README: all listed values are machine-learned estimates of what the stated method would give and should not be cited as calculations or measurements. Some random noise has been added.

The ML-HSE06 binding energy (positive if they attract) (between neutral defects) for a nearest-neighbor In_Si–Au_Si pair in zinc-blende Si0.5Ge0.5 (ordered mixed crystal) is 0.65 eV.
The capture energy (drop in energy on adding one neutral interstitial to the neutral cluster) obtained with ML-HSE06 for the Ru interstitial added to the Ga3V complex in germanium is 2.8 eV.
Evaluating the full dissociation energy (cost of separating the cluster into a vacancy and individual dopants, all neutral) for a monovacancy with two N and two B substituted in its first shell in diamond cubic silicon with ML-HSE06 gives 6.20 eV.
For a vacancy decorated with one Zn and three N on adjacent substitutional sites in Si-I, we find the ML-HSE06 total binding energy (neutral cluster relative to all its separate neutral parts, positive if bound) to be 9.28 eV.
With ML-HSE06, the E_bind for neutral defects (energy cost of separating the pair) for a gallium–nitrogen defect pair (Ga_Si–N_i) in silicon (Si) is 0.7 eV.
Modelling Cr on Si's site next to Sn on Ge's site in zinc-blende SiGe (F-43m, an ordered alloy) with ML-HSE06, one finds that the binding energy Eb (neutral defects, positive means attraction) is about 0.17 eV.
Checked the ML-HSE06 binding energy of the complex (neutral pair from neutral constituents, > 0 is attractive) for the In_Ge–Znᵢ pair in zinc-blende GeSi (F4̄3m, no. 216, atomically ordered alloy) and got 1.7 eV.
Entry for the W_i–Zn_Ge pair in zincblende Si0.5Ge0.5 (chemically ordered alloy): ML-HSE06 binding energy (positive if they attract) (between neutral defects) = 1.9 eV.
Here the binding energy (positive if they attract) (between neutral defects) for a Br–F defect pair (Br(Ge)–F(Ge)) in zinc blende Si0.5Ge0.5 (an ordered alloy) is given by ML-HSE06 as 2.4 eV.
At the ML-HSE06 level, the binding energy (positive if they attract) (between neutral defects) for Sc on Si's site next to interstitial Na in diamond cubic Si (Fd-3m) is 2.39 eV.
In the ML-HSE06 description of As on Si's site next to Ru on Si's site in zinc-blende SiGe (F-43m, an ordered alloy), the complex binding energy (energy released on pairing) for neutral defects is about 1.1 eV.
